Learned estimates of DFT results for known or invented materials (not calculations):

## H14RuC16 (Pa-3)
ML-r2SCAN+rVV10 results
energy of formation: 0.10 eV/atom

## Al3Cd2Ag5B2O12 (P-1)
ML-r2SCAN results
energy of formation: -1.80 eV/atom

## Pd5Au4Sn (P-4m2, #115)
ML-r2SCAN results
energy of formation: -0.23 eV/atom

## KInS2 (P212121)
ML-r2SCAN+rVV10 results
energy of formation: -1.13 eV/atom

## Cs2HF (R-3m, #166)
ML-r2SCAN+rVV10 results
energy of formation: -1.57 eV/atom

## PbGe2Se3 (P3m1)
ML-r2SCAN+rVV10 results
energy of formation: -0.32 eV/atom

## Y12Nb2WTcO28 (P2, #3)
ML-r2SCAN results
energy of formation: -3.50 eV/atom

## Sr3RhF10 (Cmcm)
ML-r2SCAN results
energy of formation: -3.31 eV/atom

## Hf4Si2Pt3Se8 (P31m)
ML-r2SCAN results
energy of formation: -1.07 eV/atom

## BaSnSb2S6 (P1)
ML-optB86b-vdW results
energy of formation: -0.74 eV/atom

## YTa3O6 (P6_3/mcm, #193)
ML-r2SCAN results
energy of formation: -2.98 eV/atom

## Sr4LiAg (F-43m, #216)
ML-r2SCAN results
energy of formation: -0.07 eV/atom